formula  space group  theory  result
RuNbN  #129  ML-r2SCAN  electron-phonon resistivity at 300 K 21.3 μΩ·cm
La3Sb2Te  #12  ML-r2SCAN  electron-phonon resistivity at 300 K 24.4 μΩ·cm
Y4Nb3Cu9S18  P3m1  ML-r2SCAN  CBM effective mass 1.77 m_e
Zn4Ni5Te3O18  #15  ML-HSE06  predicted VBM–CBM gap 2.98 eV